Surrogate-model predictions.

When substitutional Ga on the Sn site in hafnium nickel tin (space group #216) (in the growth that favours it most) is calculated with ML-r²SCAN with HSE06 band edges (remark: further charges may be stable), the midgap formation energy is 0.38 eV. When AlSbI6 (space group #12) is calculated with ML-r²SCAN+rVV10, the heat of formation is -0.55 eV/atom. We ran an ML model of a dielectric-dependent hybrid+SOC on the β-(In0.25Ga0.75)2O3–β-(Al0.625Ga0.375)2O3 heterointerface, coherently strained to (001)-oriented β-Al0.25Ga1.75O3 (remark: this method failed a lab check) and found that its band offset VBM(β-In0.5Ga1.5O3) − VBM(β-Al1.25Ga0.75O3) is 0.37 eV. When the (100) facet of magnesium arsenide (space group #12) is calculated with ML-r2SCAN meta-GGA, the surface energy is 0.59 J m⁻². When BiB2O4Cl (space group P32) (at 300 K) is calculated with ML-r2SCAN meta-GGA, the lattice thermal conductivity κl in the absence of isotopic disorder is 2.53 W m-1 K-1. When HgPd3O7·3H2O (space group #148) is calculated with ML-r²SCAN+U+rVV10 and HSE06, the static relative permittivity is 9.3. We ran ML-r²SCAN+rVV10 with HSE06 band edges on Pbca HfO2(011) on Cmcm Ta3N5(110) and found that its band offset VBM(HfO2) − VBM(Ta3N5) is -2.01 eV. When P21/c La2SiO5(100) on Cmcm Sr3Sn2O7(100) is calculated with ML-r²SCAN+rVV10 with HSE06 band edges, the band offset VBM(La2SiO5) − VBM(Sr3Sn2O7) is -0.34 eV.